Compound & Symmetry & Method & Remark & Predicted energy band gap [eV] \\
\hline
rhombohedral Nb1 Pd3 Te6 & R$\bar{3}$ & ML-HSE06 & - & 0.00 \\
RbGeBr3 & Pna21 & ML-HSE06 & - & 2.60 \\
hexagonal Li5 N4 Np1 & P6$_3$/mcm & ML-HSE06 & - & 1.91 \\
cubic F12 K4 Mg3 Zn1 & Im$\bar{3}$m & ML-HSE06 & - & 8.69 \\
monoclinic In1 Li2 S4 Y1 & Pc & ML-HSE06 & - & 3.57 \\
triclinic C$_4$H$_{10}$TeSe$_2$Br$_4$ & P1 & ML-HSE06 & - & 2.54 \\
rhombohedral Cs4 H2 Se1 & R3 & ML-HSE06 & - & 3.28 \\
CuSe2 & C2/m & ML-HSE06+D3 & - & 0.00 \\
TaFeS & P-3m1 & ML-HSE06 & - & 0.00 \\
trigonal Cs3 O8 Rb1 Te2 & P$\bar{3}$m1 & ML-HSE06 & - & 4.88 \\
cubic Cr3 O20 Sr12 Ti1 & F$\bar{4}$3m & ML-HSE06 & - & 2.67 \\
Ba3Sc(AsO4)(SO4)3 & P-4m2 & ML-HSE06 & - & 6.13 \\
orthorhombic N2 O1 & Pnma & an ML model of an optimally tuned hybrid & - & 10.78 \\
trigonal Al1 As2 Ba1 Ge1 Si4 & P3m1 & ML-HSE06 & - & 0.00 \\
trigonal Ag5 Al1 La12 S28 Sn3 & P3 & ML-HSE06 & - & 2.75 \\
C17H21NS & Immm & ML-HSE06 & - & 3.64 \\
monoclinic C$_6$H$_5$O$_3$PSn & Cc & ML-HSE06 & - & 4.53 \\
tetragonal Hf2 N3 Rb1 & I4/mmm & ML-HSEsol & - & 2.44 \\
LiMgSi3N5 & P21 & ML-HSE06 & - & 5.86 \\
triclinic Ag1 Hf6 Li2 Na9 Se18 & P$\bar{1}$ & ML-HSE06 & - & 1.99 \\
tetragonal Be2 Ca1 N2 & I4/mcm & ML-GW (G₀W₀@r2SCAN) & - & 4.15 \\
monoclinic Ba3 Cr6 Fe4 Sb2 Si3 & P2/m & ML-HSE06 & - & 0.00 \\
cubic Ba8 Eu3 O18 Pt4 & Pm$\bar{3}$m & ML-HSE06 & - & 0.00 \\
Ra6Sr3Pt3Au2O22 & P4/mmm & ML-HSE06 & - & 0.53 \\
orthorhombic Ca3 Cd2 Mg1 O13 Te3 & Cmc2$_1$ & ML-HSE06 & - & 3.46 \\
Nd2Mn3Sb4S12 & P-1 & ML-HSE06 & 4f levels left out & 1.82 \\
La2CF2 & P-3m1 & ML-HSE06 & - & 1.77 \\
Na2HfTe3 & C2/m & ML-HSE06 & - & 1.55 \\
TiTa2O7 & Pnma & ML-GW (G₀W₀@r2SCAN) & - & 4.26 \\
triclinic Ag8 Ga8 O7 S8 Se1 & P1 & ML-HSEsol & - & 1.73 \\
tetragonal Ca1 Cl1 O3 Sc1 Sr1 & P4/nmm & ML-HSE06 & - & 5.53 \\
triclinic C$_{18}$H$_{15}$P$_3$Se$_4$ & P$\bar{1}$ & ML-HSE06 & - & 2.95 \\